Estimated by a model fitted to DFT

When P21/m ZrTe3(001) on Fm-3m Rb2O(110) is calculated with ML-estimated r²SCAN+rVV10 (remark: this method failed a lab check: work of separation), the work of separation is 0.6 J/m². We ran ML-estimated r²SCAN+rVV10 on a TiC (100) (Fm-3m)/ZrS3 (001) (P21/m) junction (remark: this method failed a lab check: work of separation) and found that its work of separation is 0.4 J/m². When P63/mmc Tl(0001) on C2/m CuAl(11-2) is calculated with ML-estimated r²SCAN+rVV10, the work of separation is 1.3 J/m². When a SmRh (100) (Pm-3m)/PrMg2 (110) (Fd-3m) junction is calculated with ML-estimated r²SCAN+rVV10, the work of separation is 3.2 J/m². When a LaPt2 (110) (Fd-3m)/Rb2Se (110) (Fm-3m) junction is calculated with ML-estimated r²SCAN+rVV10 (remark: this method failed a lab check: work of separation), the work of separation is 0.9 J/m². We ran ML-estimated r²SCAN+rVV10 on a V6C5 (0001) (P3112)/Ti3O (0001) (P-31c) junction and found that its work of separation is 6.5 J/m². We ran ML-estimated r²SCAN+rVV10 on a PaAs2 (001) (P4/nmm)/TbN (100) (Fm-3m) junction (remark: this method failed a lab check: work of separation) and found that its work of separation is 1.1 J/m². When P42/mnm IrO2(100) on P-43m Cu3NbS4(110) is calculated with ML-estimated r²SCAN+rVV10 (remark: this method failed a lab check: work of separation), the work of separation is 1.7 J/m². We ran ML-estimated r²SCAN+rVV10 on a V3Sb (110) (Pm-3n)/Yb3Si5 (10-11) (P-62m) junction and found that its work of separation is 4.3 J/m². We ran ML-estimated r²SCAN+rVV10 on a PmPo (100) (Fm-3m)/La (0001) (P63/mmc) junction and found that its work of separation is 1.5 J/m². When P-6m2 MoC(11-20) on Pnma NiGe(001) is calculated with ML-estimated r²SCAN+rVV10, the work of separation is 3.1 J/m². We ran ML-estimated r²SCAN+rVV10 on a Ti2GaN (10-11) (P63/mmc)/TiSi2 (021) (Cmcm) junction and found that its work of separation is 2.6 J/m². When a MoTe2 (001) (P21/m)/BaCl2 (100) (Pnma) junction is calculated with ML-estimated r²SCAN+rVV10 (remark: this method failed a lab check: work of separation), the work of separation is 0.2 J/m². We ran ML-estimated r²SCAN+rVV10 on CuPd(110) on PtSi(011) (MnP structure) (remark: this method has passed no lab check, and failed one on pairs that react) and found that its work of separation is 3.2 J/m². When a KNbO3 (100) (Amm2)/AgIn5Se8 (001) (P-42m) junction is calculated with ML-estimated r²SCAN+rVV10, the work of separation is 0.4 J/m². When a Zr3AlN (001) (Cmcm)/Ge (100) (Fd-3m) junction is calculated with ML-estimated r²SCAN+rVV10 (remark: this method failed a lab check: work of separation), the work of separation is 2.3 J/m². When a Cu3Al (021) (Pmmn)/Co2MnGa (100) (Fm-3m) junction is calculated with ML-estimated r²SCAN+rVV10, the work of separation is 3.7 J/m². We ran ML-estimated r²SCAN+rVV10 on a TlBiTe2 (10-14) (R-3m)/CeO2 (111) (Fm-3m) junction and found that its work of separation is 0.5 J/m². We ran ML-estimated r²SCAN+rVV10 on a MgB2 (10-11) (P6/mmm)/KCl (100) (Fm-3m) junction (remark: this method failed a lab check: work of separation) and found that its work of separation is 0.4 J/m². When a SiC2N4 (100) (Pn-3m)/Ag2SiS3 (001) (P21/c) junction is calculated with ML-estimated r²SCAN+rVV10, the work of separation is 0.4 J/m². We ran ML-estimated r²SCAN+rVV10 on P-6m2 MoP(10-11) on P42/mnm CoGa3(111) and found that its work of separation is 2.7 J/m². When R-3 NaBiO3(0001) on Fm-3m KH(100) is calculated with ML-estimated r²SCAN+rVV10, the work of separation is 0.6 J/m². We ran ML-estimated r²SCAN+rVV10 on Fd-3m Si(110) on I-42d CaGeN2(110) and found that its work of separation is 2 J/m². We ran ML-estimated r²SCAN+rVV10 on a TiGa3 (112) (I4/mmm)/BiOF (001) (P4/nmm) junction (remark: this method failed a lab check: work of separation) and found that its work of separation is 0.9 J/m². We ran ML-estimated r²SCAN+rVV10 on a Hf5Si3 (10-10) (P63/mcm)/YScO3 (001) (Pnma) junction (remark: this method failed a lab check: work of separation) and found that its work of separation is 2.8 J/m². When a Pd5B2 (100) (C2/c)/Al (111) (Fm-3m) junction is calculated with ML-estimated r²SCAN+rVV10, the work of separation is 3.9 J/m². When a FeNi3 (111) (Pm-3m)/NdZn (100) (Pm-3m) junction is calculated with ML-estimated r²SCAN+rVV10, the work of separation is 3.3 J/m². When P63/mmc Lu(0001) on Fm-3m BaTe(100) is calculated with ML-estimated r²SCAN+rVV10 (remark: this method failed a lab check: work of separation), the work of separation is 1 J/m². When a Co2B (101) (I4/mcm)/Ta (100) (Im-3m) junction is calculated with ML-estimated r²SCAN+rVV10, the work of separation is 5.2 J/m². We ran ML-estimated r²SCAN+rVV10 on a Hf5Ge3 (10-10) (P63/mcm)/SrNb2O6 (010) (P21/c) junction (remark: this method failed a lab check: work of separation) and found that its work of separation is 2.3 J/m². We ran ML-estimated r²SCAN+rVV10 on a Na2O (110) (Fm-3m)/ZnF2 (100) (P42/mnm) junction and found that its work of separation is 1 J/m². When I-43d Y2C3(100) on Cmcm ZrSi(010) is calculated with ML-estimated r²SCAN+rVV10, the work of separation is 1.8 J/m².